Surrogate-model predictions

Y<sub>2</sub>O<sub>3</sub>(110) on top of Ga<sub>7</sub>Te<sub>10</sub>(01-12) by ML-predicted r2SCAN+rVV10 => separation work 0.8 J/m²
LaMg<sub>3</sub>(111) on top of Ta<sub>2</sub>N(0001) by ML-predicted r2SCAN+rVV10 => separation work 3.1 J/m²
Pm-3m YZn(100) on P-421m AgYTe2(001) by ML-predicted r2SCAN+rVV10 (remark: this method failed a lab check: work of separation) => separation work 1.3 J/m²
BaNb<sub>4</sub>O<sub>6</sub>(001) on top of Ta(100) by ML-predicted r2SCAN+rVV10 => separation work 2.5 J/m²